Learned estimates of DFT results for possibly hypothetical materials.

According to ML-r²SCAN+rVV10, BaInTeI (R3m) has an effective mass of electrons of 0.60 m0.
At the ML-r²SCAN+rVV10 level, Nb(PF6)F4 (I41/amd) shows an effective mass of electrons of 16.3 m0.
According to ML-DFT (r2SCAN), Li4BeN3H3 (Imm2) has an effective mass of electrons of 0.53 m0.
According to ML-r²SCAN+rVV10, CsK6Rb2Tl3I12 (P4/mmm) has an effective mass of electrons of 0.49 m0.
At the ML-r²SCAN+U level, CuScWBr8 (I-4) shows an effective mass of electrons of 3.7 m0.
According to ML-DFT (r2SCAN), LaCuP3 (P21/c) has an effective mass of electrons of 0.60 m0.
According to ML-r²SCAN+rVV10, C18H22N4O6 (P-1) has an effective mass of electrons of 6.4 m0.
At the ML-r²SCAN+U level, LiMnGeO4 (Imma) shows an effective mass of electrons of 1.82 m0.
According to ML-HSE06 with spin-orbit coupling where it matters, over all directions, Ag2BeGeTeS3 (Cm) has an effective mass of electrons of 0.245 m0.
At the ML-r²SCAN+rVV10 level, CaNi2O3 (Pnma) shows an effective mass of electrons of 2.54 m0.
At the ML-r²SCAN+rVV10 level, C22H4F10N4O2 (P-1) shows an effective mass of electrons of 4.2 m0.
At the ML-r²SCAN+rVV10 level, C8H9FeN5O3S (P-1) shows an effective mass of electrons of 8.3 m0.